Surrogate-model predictions

| formula | theory | remark | work per unit area to separate the interface into two free surfaces [J/m²] |
|---|---|---|---|
| rhombohedral SrSn2As2(0001)/rhombohedral Pd20Te7(11-20) stack | ML-r²SCAN+rVV10 | - | 1.24 |
| trigonal TiTe2(0001)/CaFe2O4-type SrIn2O4(100) stack | ML-r²SCAN+rVV10 | this method failed a lab check: work of separation | 0.38 |